- ZrOs₂ in contact with 4H-SiC(0001̄): ML-r2SCAN interface energy E_int 1.12 J m-2
- Ti₃SiC₂ in contact with O-terminated diamond(111): ML-r2SCAN interface energy E_int -6.82 J m-2
- TaNi2 on Ge(001): ML-r2SCAN interface energy E_int 0.86 J m-2
- La₃In in contact with SiGe(110): ML-r2SCAN interface energy E_int -1.37 J m-2
- V on GaN(10-10): ML-r2SCAN interface energy E_int 0.31 J m-2
- Nb₅Si₃ in contact with AlAs(001): ML-r2SCAN interface energy E_int 1.39 J m-2
- Ni₃Sn₄ in contact with ZnS(110): ML-r2SCAN interface energy E_int 1.02 J m-2
- Mg₂Cu in contact with AlGaAs₂(110): ML-r2SCAN interface energy E_int 0.29 J m-2
- TiSi in contact with AlGaAs₂(001): ML-r2SCAN interface energy E_int 0.88 J m-2
- Cr3Ga on CdTe(001): ML-r2SCAN interface energy E_int 1.60 J m-2
- ZrGe₂ in contact with SiGe(100): ML-r2SCAN interface energy E_int 0.96 J m-2
- NbIr in contact with AlGaN₂(0001): ML-r2SCAN interface energy E_int 1.07 J m-2
- Nb₂Se₃ in contact with AlSb(110): ML-r2SCAN interface energy E_int 0.52 J m-2
- TiAl in contact with ZnTe(001): ML-r2SCAN interface energy E_int 0.66 J m-2
- ZrPd₃ in contact with β-Ga₂O₃(100): ML-r2SCAN interface energy E_int -0.16 J m-2
- HfNi2Si2 on CdS(10-10): ML-r2SCAN interface energy E_int 0.71 J m-2
- Sr on O-terminated diamond(001): ML-r2SCAN interface energy E_int -4.73 J m-2
- Ti₃Sb in contact with Cd₂SeTe(001): ML-r2SCAN interface energy E_int -0.11 J m-2
- NbZn₃ in contact with AlGaN₂(0001): ML-r2SCAN interface energy E_int 1.20 J m-2
- α-FeSi₂ in contact with ZnS(110): ML-r2SCAN interface energy E_int 1.79 J m-2
- Sc₃RuC₄ in contact with InAs(100): ML-r2SCAN interface energy E_int -0.36 J m-2
- TaRh₃ in contact with AlN(0001): ML-r2SCAN interface energy E_int 2.38 J m-2
- Pd₃Sn in contact with InGaP₂(110): ML-r2SCAN interface energy E_int 0.40 J m-2
- NiZn in contact with 4H-SiC(0001): ML-r2SCAN interface energy E_int 1.35 J m-2